Machine-learning estimates, not calculations

surrogate HSE06 hybrid DFT run on monoclinic hafnium dioxide, Niᵢ–V_Hf complex finished: Eb (energy released on pairing) for (V_Hf–Niᵢ)²⁺ from V_Hf⁰ + Niᵢ²⁺ = 2.57 eV
ML-predicted HSE06 hybrid DFT run on 4H-silicon carbide, Crᵢ–Mg_Si complex finished: Eb (energy released on pairing) for p-type limit, EF = Ev = 1.23 eV
surrogate HSE06 hybrid DFT run on wurtzite gallium(III) nitride (space group P6₃mc), Y_Ga–Mg_Ga complex finished: Eb (energy released on pairing) for (Mg_Ga–Y_Ga)⁻ from Mg_Ga⁻ + Y_Ga⁰ = 0.01 eV
ML-estimated HSE06 hybrid DFT run on theta-aluminium oxide (space group C2/m), Sc_Al–Ga_Al complex finished: Eb (energy released on pairing) for (Ga_Al–Sc_Al)⁺ from Ga_Al⁰ + Sc_Al⁺ = -0.01 eV
ML-estimated HSE06 hybrid DFT run on monoclinic ZrO2 (space group P21/c), C on O's site next to In on Zr's site finished: Eb (energy released on pairing) for (C_O–In_Zr)³⁺ from C_O⁴⁺ + In_Zr⁻ = 1.57 eV
ML-HSE06 hybrid DFT run on rutile stannic oxide (space group P4₂/mnm), F_O–Ca_Sn complex finished: Eb (energy released on pairing) for (Ca_Sn–F_O)⁻ from Ca_Sn²⁻ + F_O⁺ = 1.49 eV
surrogate HSE06 hybrid DFT run on anatase (titania), Kᵢ–Y_Ti complex finished: Eb (energy released on pairing) for (Y_Ti–Kᵢ)⁺ from Y_Ti⁰ + Kᵢ⁺ = 0.03 eV
estimated HSE06 hybrid DFT run on zinc-blende gallium(III) arsenide, Niᵢ–Cuᵢ complex finished: Eb (energy released on pairing) for (Cuᵢ–Niᵢ)⁺ from Cuᵢ⁺ + Niᵢ⁰ = 0.25 eV
estimated HSE06 hybrid DFT run on alpha-quartz silicon dioxide (space group P3₂21), Si_O–Sc_Si complex finished: Eb (energy released on pairing) for neutral pair from neutral constituents = 3.68 eV
ML-HSE06 hybrid DFT run on zinc-blende SiGe, Sb_Ge–B_Si complex, alloy with ordered site occupancy finished: Eb (energy released on pairing) for n-type limit, EF = Ec = 0.51 eV
surrogate HSE06 hybrid DFT run on bixbyite In2O3 (space group Ia-3), S on O's site next to interstitial Cr finished: Eb (energy released on pairing) for EF = Ev + Eg/2 = -0.39 eV
ML-estimated HSE06 hybrid DFT run on molybdenite (molybdenum(IV) sulfide) (space group P6₃/mmc), Niᵢ–W_Mo complex finished: Eb (energy released on pairing) for (W_Mo–Niᵢ)⁺ from W_Mo⁰ + Niᵢ⁺ = -0.06 eV
estimated HSE06 hybrid DFT run on β-Si3N4 (space group P63/m), As on N's site next to Sn on Si's site finished: Eb (energy released on pairing) for p-type limit, EF = Ev = 0.76 eV
surrogate HSE06 hybrid DFT run on wurtzite AlN (space group P63mc), B on Al's site next to Sn on Al's site finished: Eb (energy released on pairing) for (B_Al–Sn_Al)⁺ from B_Al⁰ + Sn_Al⁺ = 0.21 eV
ML-estimated HSE06 hybrid DFT run on zircon-type ZrSiO₄, V_O–Zr_Si complex finished: Eb (energy released on pairing) for (Zr_Si–V_O)⁰ from Zr_Si⁰ + V_O⁰ = 0.34 eV
surrogate HSE06 hybrid DFT run on beta-Ga2O3 (space group C2/m), B on Ga's site next to a vacancy of Ga finished: Eb (energy released on pairing) for (B_Ga–V_Ga)⁺ from B_Ga⁰ + V_Ga⁺ = 0.17 eV